# A fitted model's guesses for possibly hypothetical materials

We ran ML-r2SCAN with HSE06's shift on amorphous Si49Ba42Y9 oxide (remark: a learned potential made the glass; this method failed a lab check) and found that its predicted Tauc bandgap E_g is 5.94 eV. When Ti₂Ni₃As₂PtO₁₃ [C2] (300 K) is calculated with ML-r2SCAN+U, the lattice thermal conductivity without isotope scattering is 6.8 W/m·K. We ran an ML model of a learned potential on amorphous Te₆₆Ge₁₅Si₁₂Ga₇ and found that its density ρ is 4.90 g cm⁻³. When the (113) surface of Cs2AgIn7 [P-4m2] is calculated with ML-r2SCAN, the surface energy per unit area is 0.44 J m⁻².